compound & symmetry & case & method & remark & result \\
\hline
Fe6O5 & C2/m & - & ML-r²SCAN+rVV10 & - & energy of formation -1.2 eV per atom \\
BaCa2Cr2N8 & P-1 & - & ML-r²SCAN+U & - & predicted band gap 0.6 eV \\
interface of PbZr$_{0.5}$Ti$_{0.5}$O$_3$ with yttrium indium oxide (substrate: BaHf$_{0.75}$Ti$_{0.25}$O$_3$(001)) & - & - & an ML model of a dielectric-dependent hybrid + SOC & this method failed a lab check & hole barrier from the first layer into the second 0.8 eV \\
In$_2$LuLaO$_6$ & P6$_3$/mmc & - & ML-HSE06 & - & static permittivity 15 \\
IrLa$_5$S$_4$(1 0 1) surface & I4/mmm & - & ML-r²SCAN & - & work function 2.4 eV \\
Ir$_5$RhV$_2$(1 1 3) surface & Amm2 & - & ML-r²SCAN & - & adsorption energy of H by r2SCAN -0.8 eV \\
a-Ge–As–S (31 at.% Ge, 10 at.% As and 59 at.% S) & - & - & ML-r²SCAN+D3 & a learned potential made the glass & formation energy -0.2 eV/atom \\
RuP$_3$ & P-1 & $\mathrm{Ge_{P}}$ & ML-HSE06 & further charges may be stable & transition level above valence band (+1/0) 0.3 eV \\